HgxZn1−xSe (x = 0.375)/In0.125Al0.6875Ga0.1875As0.375P0.625 heterojunction on AlP(001) by ML-HSE06 + SOC (remark: this method failed a lab check) -> conduction band discontinuity ΔE_c (positive if higher in the second layer) 0.6 eV
In0.5Al0.5As0.6875P0.3125/germanium heterojunction on GaAs(001) by ML-HSE06 + SOC (remark: this method failed a lab check) -> conduction band discontinuity ΔE_c (positive if higher in the second layer) -0.2 eV